These calculated values have been blurred a little, so none is exact

monoclinic ZrO2, O-site F with an adjacent O vacancy with charge +1 by approximate r2SCAN => migration barrier (within the (1 0 0) plane) 2.5 eV
Si in Fd-3m, Fe_i with charge +1, diamond-cubic, unpaired electrons: 3 by approximate r2SCAN (remark: The lowest form's or the saddle's largest moves, in the smaller cell and then in HSE06, add up to over 0.8 Å, so HSE06's value is less sure) => migration barrier (in all three dimensions) 0.32 eV
bixbyite Y2O3, vacancy-mediated Cl_O (V_O partner) with charge +1 by approximate HSE06 (remark: At the highest saddle the closed shell isn't the lowest electronic state; If the spin changes on the way, to 2 unpaired electrons, the barrier in r2SCAN could be as low as 2.29 eV) => migration enthalpy (in all three dimensions) 2.5 eV
zinc-blende boron nitride, vanadium interstitial migration, +2 charge state, unpaired electrons: 3 by approximate r²SCAN (remark: If the spin changes on the way, to 1 unpaired electrons, the barrier in r2SCAN could be as low as 1.42 eV; If the spin changes on the way, to 1 unpaired electrons, the barrier in HSE06 could be as low as 1.44 eV) => E_mig for 3D diffusion 2.71 eV
Y3Al5O12 in Ia-3d, Au atom at an interstitial site [-1], garnet by approximate r2SCAN (remark: r2SCAN's barrier changed by +0.37 eV from the smaller supercell to the larger, so it may not be converged in the cell's size; In r2SCAN a form with the displaced host atom further from the guest, or the host further rearranged, lies up to 0.9 eV below the lowest compact form) => migration barrier (in all three dimensions) 1.1 eV
fcc Rh, substitutional Au on the Rh sublattice diffusing with a Rh vacancy by approximate r2SCAN => energy barrier for diffusion (excluding formation) (in all three dimensions) 1.66 eV
bulk 2H-WSe2, Mo interstitial in the +1 charge state, unpaired electrons: 5 by approximate HSE06 => energy barrier for diffusion (excluding formation) (within the (0 0 1) plane) 0.31 eV
zircon, ZrSiO4, Ge interstitial with charge 0 by approximate HSE06 => migration barrier (along [0 0 1]) 0.25 eV
cuprite Cu2O, +1 state of the Sb interstitial by approximate r2SCAN (remark: The lowest form's or the saddle's largest moves, in the smaller cell and then in HSE06, add up to over 0.8 Å, so HSE06's value is less sure; In HSE06, in the smaller cell, the end of a hop relaxed to below the form that HSE06's barrier counts from, so that barrier may be too low by about 0.2 eV) => diffusion barrier (in all three dimensions) 0.56 eV
Sc2O3 in Ia-3, 0 state of Pt in interstitial configuration, bixbyite by approximate r2SCAN => activation energy for migration (in all three dimensions) 1.62 eV
ZnO in P63mc, As migration by the interstitial mechanism, wurtzite, charge +3 by approximate r2SCAN (remark: In r2SCAN a form with the displaced host atom further from the guest, or the host further rearranged, lies up to 0.4 eV below the lowest compact form) => migration barrier (within the (0 0 1) plane) 1.14 eV
Hf0.5Zr0.5O2 in hafnia's polar orthorhombic form, with Hf and Zr in alternate (001) planes, interstitial Zn atoms [+2] by approximate r2SCAN => migration enthalpy (along [1 0 0]) 1.46 eV
α-quartz SiO2, interstitial Cr atoms with charge 0, unpaired electrons: 4 by approximate r2SCAN => migration barrier (along [0 0 1]) 0.88 eV
La2O3 in P-3m1, Ga_La–V_La complex [-3], hexagonal by approximate HSE06 => migration barrier (within the (0 0 1) plane) 1.74 eV
orthorhombic Si2N2O, Fe interstitial [0], unpaired electrons: 2 by approximate HSE06 => migration barrier (along [0 0 1]) 1.11 eV
rhombohedral LaAlO3, +1 state of Cl interstitial by approximate r2SCAN => activation energy for migration (in all three dimensions) 1.82 eV
Ge in Fd-3m, boron migration by the interstitial mechanism, diamond-cubic, charge +1 by approximate HSE06 => long-range migration barrier (in all three dimensions) 0.46 eV
Au, He_int, fcc by approximate r2SCAN (remark: The final single points moved r2SCAN's barrier by -0.08 eV, so it depends on the k-points, or on which electronic state a run finds) => migration barrier (in all three dimensions) 0.07 eV
Pt, Mo substituting Pt and migrating via a Pt vacancy, fcc by approximate r2SCAN => rate-limiting migration barrier (in all three dimensions) 2.4 eV
BAs, Si on interstitial sites carrying total charge 0, zinc-blende by approximate r2SCAN => energy barrier for diffusion (excluding formation) (in all three dimensions) 2.02 eV
anatase TiO2, B(i), q = +3 by approximate r2SCAN => migration barrier (in all three dimensions) 1.39 eV
GaP in F-43m, Hf migration by the vacancy mechanism, zinc-blende, on Ga's site, paired with a vacancy of Ga, charge -2 by approximate HSE06 => rate-limiting migration barrier (in all three dimensions) 2.45 eV
Cu, Re on the Cu site paired with a Cu vacancy, fcc by approximate r2SCAN (remark: The lowest form has the vacancy as far from the guest as the definition allows, so they may repel, and be kept together only by the definition) => diffusion barrier (in all three dimensions) 1.76 eV
GaAs in F-43m, migration of interstitial potassium, zinc-blende, charge +1 by approximate HSE06 => migration energy (in all three dimensions) 1.66 eV